Estimated by a model fitted to DFT

Task: estimate the estimated HSE06 result for a complex of Nb on the Si sublattice and Y at a site normally held by Si at nearest-neighbour separation in β-Si3N4.
Answer: binding energy of the +1 complex 0.45 eV

Task: estimate the estimated HSE06 result for Si on the O sublattice and the S-on-O substitution side by side in monoclinic ZrO2 in P21/c.
Answer: pair binding energy (S_O(0) + Si_O(0) → S_O–Si_O(0)) 1.21 eV

Task: estimate the ML-predicted HSE06 result for substitutional Sn on the Hf sublattice next to Te replacing an O atom in HfO2 in Pca21.
Answer: complex binding energy, Sn_Hf(-2) + Te_O(-1) → Sn_Hf–Te_O(-3) 0.64 eV

Q: What does surrogate HSE06 give for Al on Ga's site next to Y on Ga's site in monoclinic Ga2O3?
A: The binding energy (positive if they attract) (Fermi level at the conduction band's bottom) is 0.04 eV.